Please note that all values here are machine-learned estimates of the indicated method's results, not actual calculations or measurements. Some random noise has been added.

Note that the ML-r²SCAN+rVV10 relaxed work of separation (impurity left on the energetically preferred surface) for the interface between titanium nitride (001) and hafnium monosilicide (111) containing 0.09 ML of B (remark: this method has passed no lab check, and failed one on pairs that react) is 2.0 J m-2.
The entry for interstitial S next to interstitial vanadium in HfO2 (Pca21) records the ML-HSE pairing energy for neutral defects (> 0 is attractive) as about 4.2 eV.
Based on ML-HSE, the binding energy (positive if they attract) (between neutral defects) for Ni on Ga's site next to interstitial Mn in zinc-blende GaAs (F-43m) is estimated at 1.3 eV.
The ML-r²SCAN+rVV10 prediction for the relaxed interfacial work of separation of the bismuth(0001)/dimolybdenum nitride (100) interface after the addition of C at 11.2 atoms per nm² (remark: this method has passed no lab check, and failed one on pairs that react) is 0.31 J m-2.
In ML-r²SCAN+rVV10, the relaxed film-substrate work of separation associated with an overlayer of gold(001) on scandium oxide (110) with 6.6e14 Cl atoms per square centimetre at the buried interface (remark: this method failed a lab check: a work of adhesion's change between two substrates) is 0.66 J m-2.
What does ML-HSE give for the E_bind (positive = bound) for neutral pair from neutral constituents of a pair made of Nb substituting for In and C substituting for O in bixbyite In2O3? 1.9 eV.
Density functional theory with ML-HSE puts the binding energy (neutral pair from neutral constituents, positive means attraction) for As on O's site next to H on O's site in cubic Sc2O3 (Ia-3) at -0.40 eV.
For a defect pair of silver at an interstitial site and niobium on a lattice site in germanium, ML-HSE gives the association energy (neutral defects, energy released on pairing) as about 1.9 eV.
We report the ML-r²SCAN segregation energy (final minus initial energy as the dopant leaves the semiconductor interior for the best interface site) for an extra vanadium atom between lattice sites at the plane of contact between lanthanum disilicide (ThSi2 type) and SiGe(110) (remark: an idealized interface) as -1.31 eV.
Result for C on a host lattice site located at the germanium(001)/Pd$_{5}$In$_{3}$ boundary (remark: an idealized interface), ML-r²SCAN level, minimum segregation energy (interface minus semiconductor interior, at the most favourable site): -0.6 eV.
ML-HSE binding energy (positive if they attract) (between neutral defects) for the W–Pd complex (W_Ge–Pd_Ge) in zinc blende SiGe (ordered alloy): about 0.23 eV.
